ML-r2SCAN predicts that a neutral N vacancy in Ce2N2Se [P-3m1] (N-rich) has a formation energy of 1.86 eV.
an ML model of a dielectric-dependent hybrid with spin–orbit coupling predicts that YLu₀.₇₅Ga₀.₂₅O₃/LaLu₀.₂₅Al₀.₇₅O₃ on Ca₀.₅Pb₀.₅HfO₃(001) (remark: this method failed a lab check) has an electron barrier from the first layer into the second of -0.06 eV.
ML-r2SCAN predicts that Rh₄Zn₃Ge [C2/m] has a bulk modulus of 203 GPa.
ML-r2SCAN gives Hf₂CGe [R3m] a formation energy of -0.85 eV per atom.
ML-r2SCAN+rVV10 predicts that cubic GaAs(111)B on hexagonal WN(101̄2) (remark: this method failed a lab check) has a work of separation of 3.15 J/m².
ML-r2SCAN predicts that amorphous Ga74Zn19Mg7 oxide (remark: a learned potential made the glass) has a static dielectric constant of 11.4.
ML-r2SCAN+rVV10 predicts that C8H14INO2Si [P21] (remark: without LO-TO splitting) has a highest zone-center phonon of 3290 cm⁻¹.
ML-r2SCAN+rVV10 with HSE06 band edges predicts that single-layer SnSe in contact with Mg(0001) (remark: this method failed a lab check) has an electron barrier of 0.47 eV.
ML-r2SCAN predicts that manganese sesquioxide [P1̄] (temperature: 300) has a mean lattice thermal conductivity with one isotope of each element at 300 K by the Boltzmann equation in r2SCAN of 10.9 W/(m K).
ML-HSE06 gives indium(III) bromide [R3̄] an electronic permittivity of 3.82.
ML-r2SCAN predicts that Sr4Sn9Bi3Ir8 [Cmmm] has a bulk modulus of 96 GPa.
ML-r2SCAN predicts that Li₃Al₂H₉ [P3̄m1] has a hole mass of 1.03 m_e.
ML-r2SCAN+rVV10 with HSE06 band edges predicts that single-layer MoSSe (Se side down) in contact with Cu₃Au(111) (remark: this method failed a lab check) has an electron barrier of 0.76 eV.
ML-HSE06 gives a Ba₄InTaO₈(111) slab [Cmmm] (from the bulk band edges) an ionization energy of 4.53 eV.
ML-r2SCAN+rVV10 predicts that amorphous Ge32Se41Te27 (remark: a learned potential made the glass) has a formation energy of -0.09 eV/atom.
ML-r2SCAN predicts that the (010) surface of CuInNS [Cc] has a surface energy of 0.70 J/m².
ML-r2SCAN+rVV10 and HSE06 gives V₂ZnNiP₂F₂₄ [I4̄2m] an electronic permittivity of 2.21.
ML-r2SCAN predicts that BaFeMo₇P₅ [I4̄m2] has a plasma frequency of 2.24 eV.
ML-r2SCAN+rVV10 gives a-Al₂₃.₆Zr₁₂.₄Lu₁.₅O₆₂.₅ (remark: a learned potential made the glass) a density of 4.35 g/cm³.
ML-r2SCAN gives Ta₇PS₁₃ [P6₃] a bulk modulus of 41.5 GPa.
ML-PBEsol predicts that Zn₂As [P4/nmm] has a phonon-limited resistivity at 300 K of 25.4 μΩ cm.
ML-r2SCAN predicts that a solid solution of arsenic in aluminum at a temperature of 600 K has a free energy of segregation to grain boundaries of -0.48 eV.
ML-r2SCAN gives Hf3Sn2O8 [R32] a bulk modulus of 38.6 GPa.
ML-r2SCAN gives a-Si₂₅.₅B₁₃.₁O₄₃N₁₈.₄ (remark: a learned potential made the glass) a static dielectric constant of 4.59.